Estimates, from a fitted model

# ML-estimated bandgap [eV]; ML-estimated α_L [10⁻⁶/K]; ML-estimated elastic modulus [gigapascals]; ML-estimated static permittivity
BaGd2O4 4.9, 11.7, 140, 20.8
Mn0.13Zn0.87O 3.3, 4.7, 110, 8.9
KLuTe2 2.5, 18.1, 47, 11.2
CeRh4N12 1.2, 6.6, 230, 19.1
GaI4Li 3.4, 25.6, 18, 6.1
Ho1.85Tm0.15O4Sr (Pnma, orthorhombic) 5.4, 10.8, 160, 18.2
H16N26 4.8, 40.4, 15, 3.53
Ba2CoMo0.06W0.94O6 2.4, 11.0, 160, 20.7
BeO2Sr 6.1, 10.8, 150, 10.1
KInO2 3.8, 13.7, 140, 10.4
Cs0.1O1.87Rb0.9 1.9, 34.3, 19, 6.1
FeIn8S10Br7 2.2, 16.2, 32, 10.5
AlCl0.2F2.8 10.0, 18.7, 130, 5.2
Ca2CuCoO3S 1.5, 13.8, 120, 16.3
CoK8S5 1.9, 27.1, 26, 7.2
Sn0.15Pb0.85S 0.68, 20.9, 67, 186
Al7Bi0.24Sb3As3.76 (F-43m, cubic) 1.5, 4.4, 90, 11.5
CsEr0.9Gd0.1ZnSe3 2.6, 19.6, 41, 11.2
BCd2I2NaO3 4.0, 17.2, 29, 6.7
AlCaInSe4 2.8, 12.5, 47, 11.4
Ba0.9Ca0.1B2O4 6.3, 15.8, 51, 7.1
FGaS3 2.7, 19.5, 35, 8.0
Cs4HgI6 3.3, 37.6, 12, 6.4
Cs(LaS2)2 2.8, 15.6, 53, 15.2